Estimates, from a fitted model

# ML-estimated second-order elastic constant C33 [GPa]; ML-estimated atomic volume [Å³]
Zr$_2$Ag$_4$Ge$_3$O$_{12}$: 160 13.1
BaGdO$_3$: 190 16.7
Nb$_2$Rb$_3$N$_{11}$: 45 18.2
SnSe$_{0.01}$O$_{1.99}$: 450 11.9
AlMg$_3$Te$_2$AsSe$_5$: 54 27
In$_5$MgCe: 90 25
CaGe5: 100 21
Sr2AlBrF6: 90 15.9
Rh$_2$Cd: 240 15.6
AsH$_3$ (arsenic trihydride): 15 14.8
trigonal ordered K$_{1.5}$Na$_{0.5}$FeO$_4$ (P-3m1, no. 164): 56 16.1
MnIF: 38 24
Nd$_2$Cu$_3$O$_5$Cl$_2$: 130 15.6
Ru5Sn3 (I4/mcm): 280 16.3
FeMg$_2$: 120 18.0
Cs$_2$SnF$_6$ (cesium hexafluorostannate): 37 19.8